Task: estimate the ML-r²SCAN result for Zr2CoRu5C2 (P4/mbm).
Answer: E_coh 6.66 eV/atom

Q: What does ML-r²SCAN give for Ca6Ni2Sn12Ir3Rh (Amm2)?
A: The E_coh is 4.24 eV/atom.

Task: estimate the ML-r²SCAN+rVV10 result for La4BiSbSe (I4mm).
Answer: E_coh 5.01 eV/atom

Task: estimate the ML-r²SCAN+rVV10 result for TlRh3Au2Se6O12 (P3m1).
Answer: E_coh 3.95 eV/atom

Task: estimate the ML-r²SCAN+rVV10 result for NaSb5Te8 (P2/m).
Answer: E_coh 2.71 eV/atom

Task: estimate the ML-r²SCAN result for SrAlAs2 (P4/mmm).
Answer: E_coh 3.47 eV/atom

Q: What does ML-r²SCAN give for Na2Er2B2TeO10 (P21/c)?
A: The E_coh is 5.84 eV/atom.

Q: What does ML-r²SCAN give for AgAu8Ga2 (C2/m)?
A: The E_coh is 3.34 eV/atom.

Task: estimate the ML-r²SCAN+rVV10 result for AuPuBr6 (C2/m).
Answer: E_coh 3.03 eV/atom

Task: estimate the ML-r²SCAN result for Si5O2N2 (P21).
Answer: E_coh 5.73 eV/atom

Q: What does ML-r²SCAN+rVV10 give for Y6Ni3Ag (P21/m)?
A: The E_coh is 4.65 eV/atom.

Q: What does ML-r²SCAN give for Ni4Hg2Pd3 (I4/mmm)?
A: The E_coh is 3.50 eV/atom.

Q: What does ML-r²SCAN+rVV10 give for BiHgSbS4 (C2/m)?
A: The E_coh is 2.93 eV/atom.

Task: estimate the ML-r²SCAN+rVV10 result for (BF3)(PF3) (P1).
Answer: E_coh 4.65 eV/atom

Task: estimate the ML-r²SCAN+rVV10 result for V3Te2Se4 (P3m1).
Answer: E_coh 4.08 eV/atom

Q: What does ML-r²SCAN give for CaCeO3 (P4mm)?
A: The E_coh is 6.39 eV/atom.

Task: estimate the ML-r²SCAN result for Th4Si3N2 (I4/mmm).
Answer: E_coh 6.41 eV/atom

Q: What does ML-r²SCAN+rVV10 give for hexagonal strontium monoaluminate (P6322)?
A: The E_coh is 6.34 eV/atom.

Task: estimate the ML-r²SCAN+rVV10 result for CdGaInS4 (I-4).
Answer: E_coh 3.54 eV/atom

Task: estimate the ML-r²SCAN result for ZnP3Br2 (P2).
Answer: E_coh 2.83 eV/atom

Q: What does ML-r²SCAN give for CdGa4Sb4Se (Imm2)?
A: The E_coh is 2.84 eV/atom.

Task: estimate the ML-r²SCAN result for K2Cd17 (R-3m).
Answer: E_coh 1.67 eV/atom

Q: What does ML-r²SCAN+rVV10 give for Sr3Al2Sb4 (Pnnm)?
A: The E_coh is 3.61 eV/atom.

Q: What does ML-r²SCAN give for Mg4Al3 (I4/mmm)?
A: The E_coh is 2.47 eV/atom.